Surrogate-model predictions

Pt (platinum), diffusion of platinum-site oxygen via platinum vacancies by surrogate r²SCAN -> migration barrier 0.64 eV